Machine-learning estimates, not calculations

{"compound": "Ba(110) on top of Sr-terminated SrZrO3(101)", "method": "surrogate r2SCAN+rVV10", "remark": "this method failed a lab check: a work of adhesion's change between two substrates", "work of interfacial separation per unit area [J m⁻²]": 0.8}
{"compound": "SrSn(010) [Cmcm]/Mg(10-10) [P63/mmc] interface", "method": "surrogate r2SCAN+rVV10", "interface separation energy [J m⁻²]": 1}
{"compound": "CrO2(101) [P42/mnm]/PbTiO3(100) [P4mm] interface", "method": "surrogate r2SCAN+rVV10", "remark": "this method failed a lab check: work of separation", "interface separation energy [J m⁻²]": 1.7}
{"compound": "Fm-3m Ir(111) on Fd-3m Lu2Sn2O7(110)", "method": "surrogate r2SCAN+rVV10", "remark": "this method failed a lab check: work of separation", "interface separation energy [J m⁻²]": 1.3}